4H-SiC with an a-Al₀.₉Ta₀.₁S₁.₆ overlayer
functional: ML-r2SCAN with hybrid band edges
remark: a learned potential made the glass; this method failed a lab check
electron barrier: 0.76 eV

GaN with an a-Al₀.₈B₀.₂O₀.₉₁P₀.₃₉ overlayer
functional: ML-r2SCAN with hybrid band edges
remark: a learned potential made the glass; this method failed a lab check
electron barrier: 2.55 eV